These calculated values have been blurred a little, so none is exact

{"formula": "zircon-type HfSiO4", "case": "complex formed by N substituting for O and P substituting for Si", "xc": "approximate HSE06", "transition level ε(-2/0) measured from the VBM [eV]": 6.11}
{"formula": "cubic Sc2O3", "sg": "Ia-3", "case": "complex formed by Mg substituting for Sc and N substituting for O", "xc": "approximate HSE06", "transition level ε(-1/0) measured from the VBM [eV]": 2.21}